Machine-learning estimates:

Calculations on CaLa2S4 [Pnma, #62] with ML-r2SCAN+rVV10 (remark: without LO-TO splitting) yield a top optical phonon of 319 cm-1.
With ML-r²SCAN, we obtain for AuInAl4O8 [R3m, #160] (remark: without LO-TO splitting) a top optical phonon of 805 cm-1.
With ML-r²SCAN, we obtain for Mn3Ni2 [P4/mmm, #123] (remark: without LO-TO splitting) a top optical phonon of 281 cm-1.
With ML-HSE, we obtain for BaGeP8S12F6 [P2/m, #10] (remark: without LO-TO splitting) a top optical phonon of 707 cm-1.
Calculations on Sr2GeO4 [Fddd] with ML-r²SCAN (remark: without LO-TO splitting) yield a top optical phonon of 754 cm-1.
Calculations on MgC2O5 [C2/c, #15] with ML-HSE (remark: without LO-TO splitting) yield a top optical phonon of 1725 cm-1.
Calculations on Si3BP5 [P1, #1] with ML-r2SCAN+rVV10 (remark: without LO-TO splitting) yield a top optical phonon of 673 cm-1.
Calculations on Cs3RbAu4 [P1, #1] with ML-r²SCAN (remark: without LO-TO splitting) yield a top optical phonon of 133 cm-1.
Calculations on KSb3O4Br2 [Amm2, #38] with ML-r2SCAN+U (remark: without LO-TO splitting) yield a top optical phonon of 633 cm-1.
Calculations on MgTaIrZn [F-43m, #216] with ML-r²SCAN (remark: without LO-TO splitting) yield a top optical phonon of 302 cm-1.
Calculations on Cu2ZrZn [Fm-3m, #225] with ML-r²SCAN (remark: without LO-TO splitting) yield a top optical phonon of 215 cm-1.
With ML-r²SCAN, we obtain for RbVO2 [Ima2, #46] (remark: without LO-TO splitting) a top optical phonon of 744 cm-1.